Crystal	Symmetry	Case	Theory	Remark	Result
Pt	Fm-3m	dilute Al solute	ML-r²SCAN	-	ΔH_sol (elemental solute reference) -3.0 eV
In3Fe on amorphous ZrO2	-	-	ML-r²SCAN	a learned potential made the glass	unrelaxed work of adhesion 0.5 J/m²